Estimates, from a fitted model

Columns: ML-estimated optical dielectric constant; ML-estimated hardness [GPa]
KMnSe0.4S3.6 (space group P2_1/c) is 4.89 1.41
Cs5IrF9 is 2.27 1.90
Ge0.99Cr0.01Te is 41.4 1.10
Ge3Sb4O12 (space group I-43d) is 3.85 5.7
RbCo0.2Cu0.8F3 is 2.50 2.71
Sn2Sb2Te4Se is 37.3 0.68
Zn0.06Cr1.94O3 is 5.6 22.9
CrAg3Cl9 is 5.2 0.81
Sb1.8Cr0.2Te3 is 40.7 0.72
Rb2BiBr5 is 3.74 0.431
TiS0.06O1.94 is 6.2 7.7
CrAsSe4 is 11.0 2.03
TlCoF3 is 3.08 2.03
GeC0.96N0.04 (space group P63mc) is 7.3 21.3
RbCr(MoO4)2 is 3.50 4.68
AsTeRu is 18.9 7.4
Y6GeSe3S8 is 6.6 3.74
Ca8V6O19 is 6.0 9.1
Ag0.02Tl0.98InS2 is 7.7 0.85
Pb1.83Mg0.4Nb1.6O6.39 is 5.7 4.62
Al4Cr6Cd2Hg3S20 is 7.3 3.69
Ca3.1Dy0.9Bi3 is 12.7 1.90
Pt(PO3)2 is 2.98 6.3
Na4ZnO3 is 2.74 2.57